Learned estimates of DFT results (not calculations):

Crystal & Space group & Functional & Vibrational free energy (298 K) [meV/atom] \\
\hline
CsNH2 & P21/m, No. 11 & ML-r2SCAN+rVV10 & 119 \\
CaMg6BeO8 & P4/mmm, No. 123 & ML-DFT-r2SCAN & 56 \\